Machine-learning estimates, not calculations

Mo (110) (Im-3m) deposited on CdS (10-10) (P63mc) by ML-estimated r2SCAN+rVV10 (remark: this method failed a lab check: work of separation) -> work of separation (WoS) 2.05 J/m²